Machine-learning estimates, not calculations

Formula  Symmetry  System  Functional  Energy gain upon Sc_Ga(0) + Fe_i(+3) → Sc_Ga–Fe_i(+3) [eV]
wurtzite GaN  P63mc  interstitial iron beside a scandium atom occupying a gallium site  surrogate HSE06  0.22